Machine-learning estimates for known or invented materials

We ran ML-DFT-r2SCAN on the (001) surface of Re2MoTi3 (space group Cmmm) and found that its surface energy γ is 2.6 J m-2.